Output of a DFT surrogate for known or invented materials:

## NiAlO(PO4) (P21/c)
ML-r2SCAN shifted to the HSE06 gap results
double refraction for 589 nm light: 0.022

## K2Mg2O3 (P21/c), at 300 K
ML-r²SCAN results
median mean free path of heat carriers: 8 nm

## La3Co11B4 (P6/mmm)
ML-r²SCAN results
spin polarization at the Fermi level: -53 %

## BaMg3Si2 (C2/m)
ML-r²SCAN results
product of resistivity and electron mean free path along the least favourable axis: 83 ×10⁻¹⁶ Ω m²